Neural-network predictions for possibly hypothetical materials (not calculations)

We ran ML-r2SCAN on trigonal Pr2O2(CN2) (#164) (evaluated at temperature T = 300 K) and found that its phonon frequency below which 50% of the heat is carried is 71 cm⁻¹.

When tetragonal Ra2MnO4 (#139) is calculated with ML-r2SCAN+U, the Debye temperature from the first moment of the phonon density of states is 500 K.